Estimated by a model fitted to DFT

Crystal; Functional; Work of separation per unit area [J/m^2]
Cr3C(011) on top of ZrGe(110); estimated r2SCAN+rVV10; 3.89
PbS(100) on top of cubic CdSe(110); estimated r2SCAN+rVV10; 0.52
Cmcm LaRh(010) on P63/mcm Ti5Si3(10-10); estimated r2SCAN+rVV10; 2.64
HfMo2(100) on top of Zr5Te4(110); estimated r2SCAN+rVV10; 2.25